YbCo2Si2 (space group I4/mmm), (001) surface by ML-RPBE -> ΔE_ads(OH) at the RPBE level -1.55 eV
Y2Co12As7 (space group P-6, #174), (12-31) slab by ML-RPBE -> ΔE_N (RPBE) -0.49 eV
PbCuScSe2S (space group Cmcm, #63), (011) slab by ML-RPBE -> ΔE_ads(CO) at the RPBE level -0.41 eV
FeCo6Zn3 (space group P21/m), (10-2) surface by ML-RPBE -> ΔE_N (RPBE) -0.33 eV
YCo4B4 (space group P42/nmc, #137), (001) slab by ML-RPBE -> ΔE_H (RPBE) -0.59 eV
HgSe (space group Pm-3n, #223), (321) slab by an ML model of the study of adsorption in HSE06+D4 (starting from r2SCAN's structures) -> HSE06-D4 adsorption energy of CH3 1.15 eV
RuIr3Se8 (space group P-3m1, #164), (0001) slab by ML-r²SCAN -> E_ad of H using r²SCAN -0.27 eV
GaSb3O9 (space group P63/m, #176), (10-12) slab by an ML model of the study of adsorption in HSE06 (starting from r2SCAN's structures) -> ΔE_ads(H2O) at the HSE06 level -1.22 eV